Surrogate-model predictions

[ML-predicted r²SCAN+rVV10] tetragonal YSi2(101)/orthorhombic TiGe2(111) junction: work of separation = 2.1 J/m²
[ML-predicted r²SCAN+rVV10] Sb(0001)/Li3PO4(110) (remark: this method failed a lab check: a work of adhesion's change between two substrates): work of separation = 0.24 J/m²